Estimated by a model fitted to DFT

estimated HSE06 run on cubic BN, substitutional C on the B site as a nearest neighbour of substitutional Mo on the B site finished: binding energy (positive if they attract) (between neutral defects) = 1.78 eV
estimated HSE06 run on zinc-blende GaAs, Fe on Ga's site next to a vacancy of Ga (remark: shallow levels aren't counted) finished: transition level above valence band (+1/0) = 0.07 eV
ML-estimated HSE06 run on SiGe, ordered as zinc blende (the real alloy is random), P on Si's site next to S on Ge's site (remark: shallow levels aren't counted) finished: transition level above valence band (+1/0) = 0.99 eV
estimated HSE06 run on monoclinic HfO2, aluminum atom occupying a hafnium site paired with beryllium on the hafnium site (remark: shallow levels aren't counted) finished: transition level below conduction band (+1/0) = 5.08 eV
estimated HSE06 run on wurtzite GaN, first-neighbour pair formed by the La-on-Ga substitution and the C-on-N substitution finished: binding energy (positive if they attract) (C_N(0) + La_Ga(+1) → C_N–La_Ga(+1)) = 0.8 eV
surrogate HSE run on SiC in F-43m, vanadium migration by the vacancy mechanism, 3C, on C's site, paired with a vacancy of C, charge -1 finished: migration barrier = 4.98 eV
estimated HSE06 run on α-quartz SiO2, Sr on Si's site next to interstitial Cu (remark: shallow levels aren't counted) finished: transition level above valence band (+1/0) = 2.39 eV
estimated HSE06 run on zinc-blende GaP, mobile interstitial N carrying total charge -1 finished: diffusion barrier = 1.58 eV